Estimates for ideal, clean interfaces

Crystal & Functional & Remark & Work of separation [J/m²] \\
\hline
MnIr(112) (P4/mmm)/BaCu2Se2(001) (Pnma) & surrogate r²SCAN+rVV10 & this method failed a lab check: work of separation & 2.51 \\
Al(110) (Fm-3m)/PtSn2(111) (Fm-3m) & surrogate r²SCAN+rVV10 & - & 1.5 \\
Nd(0001) (P63/mmc)/YNiBi(100) (F-43m) & surrogate r²SCAN+rVV10 & this method failed a lab check: work of separation & 2.04 \\
IrGe4(10-11) (P3121)/NbRu(101) (P4/mmm) & surrogate r²SCAN+rVV10 & - & 3.37 \\